README: all listed values are machine-learned estimates of what the stated method would give and should not be cited as calculations or measurements. Some random noise has been added.

Applied to Si occupying one S site next to an extra Cu atom on the monolayer in MoS2 monolayer, surrogate HSE06 gives the binding energy (separated minus paired, all defects neutral) as about 2.5 eV.
Within the surrogate r2SCAN approximation, the interface segregation energy (lowest-energy interface site minus semiconductor bulk site) for C on a host lattice site at an interface site in the Pt3In/Si (100) stack (remark: an idealized interface) takes the value -0.83 eV.
Using surrogate r2SCAN, we find that the work of separation after relaxation for Pd (001) bonded to ZrO2 (110) (polar orthorhombic hafnia structure) with Mn at a dose of 1.1e15 cm^-2 in between (remark: not checked against measurements) is about 2.04 J/m2.
Density functional theory with surrogate HSE06 puts the complex binding energy (energy cost of separating the pair) for neutral defects for the Ta_Al-V_La associate in rhombohedral perovskite LAO at 4.82 eV.
The surrogate r2SCAN functional places the segregation energy (minimum dopant energy over interface sites minus its energy within the semiconductor) for an extra vanadium atom between lattice sites where BeAu meets Si (100) (remark: an idealized interface) at -1.27 eV.
Result for Al at a site normally held by Si where Ho2Si2O7 meets Si (100) (remark: an idealized interface; a learned potential made the glass), surrogate r2SCAN level, energy of segregation (dopant at the optimal interface site minus dopant in the semiconductor): about -0.8 eV.
For the complex formed by P replacing Ge and an interstitial B atom (P_Ge–B_i) in rutile germania (P42/mnm, tetragonal), the complex binding energy (positive means attraction) for neutral pair from neutral constituents at the surrogate HSE06 level of theory is 1.0 eV.
In the case of a single vanadium interstitial bound to a vacancy whose nearest neighbours include one P in Ge, the capture energy (drop in energy on adding one neutral interstitial to the neutral cluster) from surrogate HSE06 is 3.46 eV.
This section concerns the platinum–beryllium complex (Pt_W–Be_W) in 2H-WSe2 (P63/mmc), whose Eb for neutral pair from neutral constituents (positive if bound) in surrogate HSE06 is 0.99 eV.
We consider a Pt–Pt defect pair (Pt_i–Pt_i) in α-Ge, for which the surrogate HSE06 binding energy (positive if they attract) (between neutral defects) is 1.2 eV.
The segregation energy (dopant energy at the best interface site minus that inside the semiconductor) obtained with surrogate r2SCAN for the C_i defect at the junction of VP4 (relaxed from COD 1536132) and SiGe (100) (remark: an idealized interface) is -2.4 eV.
For the minimum segregation energy (interface minus semiconductor interior, at the most favourable site) for the Hf_i defect in the interfacial region of Tb2O3/Si (100) (remark: an idealized interface; a learned potential made the glass), the surrogate r2SCAN value is about -5.3 eV.
Surrogate r2SCAN predicts the energy of segregation (dopant at the optimal interface site minus dopant in the semiconductor) for interstitial Ni at the junction of TiAl2 (relaxed from COD 1528043) and Si (110) (remark: an idealized interface) to be -1.3 eV.
Surrogate HSE06 puts the pair binding energy for neutral pair from neutral constituents (positive = bound) for the complex formed by carbon at the silicon position and interstitial ruthenium (C$_{Si}$–Ru$_{i}$) in zinc blende Si$_{0.5}$Ge$_{0.5}$ (chemically ordered alloy) at -0.4 eV.
In surrogate HSE06, the binding energy of the complex (neutral defects, isolated defects minus complex) associated with Au on Si's site next to interstitial Zn in zinc-blende SiGe (F-43m, an ordered alloy) is 1.7 eV.
In the case of Ag (111) on Pd2Si (10-11) (Fe2P type) with 7.0e14 atoms/cm² of Cl trapped beneath the film (remark: not checked against measurements), the film-substrate work of separation (including relaxation, with the impurity remaining on the surface where it is more stable) from surrogate r2SCAN is 0.59 J/m2.
According to surrogate r2SCAN, the interface segregation energy (lowest-energy interface site minus semiconductor bulk site) for the B_Ge substitutional defect at an interface site in the ZrGe2/Ge (111) stack (remark: an idealized interface) equals -0.2 eV.
